Learned estimates of DFT results for possibly hypothetical materials

When a MgS/GaAsSb (Sb fraction 0.5625) heterostructure, coherently strained to (001)-oriented AlAs is calculated with ML-HSE06 + SOC (remark: this method failed a lab check), the barrier height for electrons going from MgS to GaAs0.4375Sb0.5625 is -0.41 eV. We ran ML-HSE06 + SOC on GaAs0.5Sb0.5/In0.375Al0.625P on GaSb(001) (remark: this method failed a lab check) and found that its barrier height for electrons going from GaAs0.5Sb0.5 to In0.375Al0.625P is 0.24 eV. When an InAsP (P fraction 0.3125)/InAsP (P fraction 0.6875) heterostructure, coherently strained to (001)-oriented In0.625Al0.375As is calculated with ML-HSE06 + SOC (remark: this method failed a lab check), the barrier height for electrons going from InAs0.6875P0.3125 to InAs0.3125P0.6875 is 0.18 eV. When a ZnMgSe (Zn fraction 0.5)/InGaAs (In fraction 0.125) heterostructure, coherently strained to (001)-oriented In0.0625Al0.9375P is calculated with ML-HSE06 + SOC (remark: this method failed a lab check), the barrier height for electrons going from Zn0.5Mg0.5Se to In0.125Ga0.875As is -0.21 eV. When In0.3125Al0.125Ga0.5625P0.6875Sb0.3125/Ge on Zn0.875Cd0.125Se(001) is calculated with ML-HSE06 + SOC (remark: this method failed a lab check), the barrier height for electrons going from In0.3125Al0.125Ga0.5625P0.6875Sb0.3125 to Ge is -0.32 eV. We ran ML-HSE06 + SOC on a CdS0.0625Se0.3125Te0.625/Zn0.0625Cd0.8125Mg0.125Te heterostructure, coherently strained to (001)-oriented CdTe (remark: this method failed a lab check) and found that its barrier height for electrons going from CdS0.0625Se0.3125Te0.625 to Zn0.0625Cd0.8125Mg0.125Te is 0.45 eV. When GaAs0.0625Sb0.9375/GaSb on InP(001) is calculated with ML-HSE06 + SOC (remark: this method failed a lab check), the barrier height for electrons going from GaAs0.0625Sb0.9375 to GaSb is 0.05 eV. When an In0.0625Al0.5625Ga0.375As/InAlP (In fraction 0.125) heterostructure, coherently strained to (001)-oriented GaAs is calculated with ML-HSE06 + SOC (remark: this method failed a lab check), the barrier height for electrons going from In0.0625Al0.5625Ga0.375As to In0.125Al0.875P is -0.53 eV. When an In0.25Al0.5625Ga0.1875As/AlGaAs (Al fraction 0.4375) heterostructure, coherently strained to (001)-oriented GaAs is calculated with ML-HSE06 + SOC (remark: this method failed a lab check), the barrier height for electrons going from In0.25Al0.5625Ga0.1875As to Al0.4375Ga0.5625As is 0.11 eV. We ran ML-HSE06 + SOC on an InAs/GaAsP (P fraction 0.3125) heterostructure, coherently strained to (001)-oriented GaAs (remark: this method failed a lab check) and found that its barrier height for electrons going from InAs to GaAs0.6875P0.3125 is 0.76 eV. When an AlGaN (Al fraction 0.3125)/MgZnO (Mg fraction 0.3125) heterostructure, coherently strained to (0001)-oriented GaN is calculated with ML-HSE06 + SOC (remark: this method failed a lab check), the barrier height for electrons going from Al0.3125Ga0.6875N to Mg0.3125Zn0.6875O is -0.32 eV. When an Al0.4375Ga0.5625As0.4375P0.5625/AlP heterostructure, coherently strained to (001)-oriented GaP is calculated with ML-HSE06 + SOC (remark: this method failed a lab check), the barrier height for electrons going from Al0.4375Ga0.5625As0.4375P0.5625 to AlP is -0.36 eV. When a GaAsP (P fraction 0.0625)/InGaSb (In fraction 0.0625) heterostructure, coherently strained to (001)-oriented GaSb is calculated with ML-HSE06 + SOC (remark: this method failed a lab check), the barrier height for electrons going from GaAs0.9375P0.0625 to In0.0625Ga0.9375Sb is 0.69 eV. When an Al0.3125In0.6875Sb0.3125P0.6875/InAlP (In fraction 0.8125) heterostructure, coherently strained to (001)-oriented InP is calculated with ML-HSE06 + SOC (remark: this method failed a lab check), the barrier height for electrons going from Al0.3125In0.6875Sb0.3125P0.6875 to In0.8125Al0.1875P is -0.14 eV. We ran ML-HSE06 + SOC on In0.75Ga0.25As0.9375P0.0625/In0.9375Al0.0625As0.5P0.5 on InP(001) (remark: this method failed a lab check) and found that its barrier height for electrons going from In0.75Ga0.25As0.9375P0.0625 to In0.9375Al0.0625As0.5P0.5 is 0.24 eV. When a SiGe (Ge fraction 0.46875)/AlGaAs (Al fraction 0.6875) heterostructure, coherently strained to (001)-oriented Si0.25Ge0.75 is calculated with ML-HSE06 + SOC (remark: this method failed a lab check), the barrier height for electrons going from Si0.53125Ge0.46875 to Al0.6875Ga0.3125As is 0.37 eV. We ran ML-HSE06 + SOC on an InGaAs (In fraction 0.125)/GaAsP (P fraction 0.6875) heterostructure, coherently strained to (001)-oriented GaAs (remark: this method failed a lab check) and found that its barrier height for electrons going from In0.125Ga0.875As to GaAs0.3125P0.6875 is 0.33 eV. We ran ML-HSE06 + SOC on a Zn0.625Cd0.375S0.625Se0.375/ZnSe heterostructure, coherently strained to (001)-oriented Al0.9375Ga0.0625As (remark: this method failed a lab check) and found that its barrier height for electrons going from Zn0.625Cd0.375S0.625Se0.375 to ZnSe is 0.33 eV. We ran ML-HSE06 + SOC on In0.4375Ga0.5625As0.875P0.125/InP on AlAs(110) (remark: this method failed a lab check) and found that its barrier height for electrons going from In0.4375Ga0.5625As0.875P0.125 to InP is 0.10 eV. When an InGaSb (In fraction 0.25)/AlGaAs (Al fraction 0.5625) heterostructure, coherently strained to (001)-oriented InAs0.6875P0.3125 is calculated with ML-HSE06 + SOC (remark: this method failed a lab check), the barrier height for electrons going from In0.25Ga0.75Sb to Al0.5625Ga0.4375As is -0.09 eV. We ran ML-HSE06 + SOC on a ZnO/In0.25Al0.625Ga0.125N heterostructure, coherently strained to (10−10)-oriented Al0.5625Ga0.4375N (remark: this method failed a lab check) and found that its barrier height for electrons going from ZnO to In0.25Al0.625Ga0.125N is 0.32 eV. We ran ML-HSE06 + SOC on an In0.5625Ga0.4375As0.6875Sb0.3125/InGaAs (In fraction 0.5625) heterostructure, coherently strained to (001)-oriented InAs (remark: this method failed a lab check) and found that its barrier height for electrons going from In0.5625Ga0.4375As0.6875Sb0.3125 to In0.5625Ga0.4375As is -0.13 eV. We ran ML-HSE06 + SOC on In0.75Ga0.25As0.5625P0.4375/ZnSe on InP(001) (remark: this method failed a lab check) and found that its barrier height for electrons going from In0.75Ga0.25As0.5625P0.4375 to ZnSe is 0.50 eV. When a SiGe (Ge fraction 0.1875)/SiGe (Ge fraction 0.34375) heterostructure, coherently strained to (110)-oriented Si0.625Ge0.375 is calculated with ML-HSE06 + SOC (remark: this method failed a lab check), the barrier height for electrons going from Si0.8125Ge0.1875 to Si0.65625Ge0.34375 is 0.09 eV.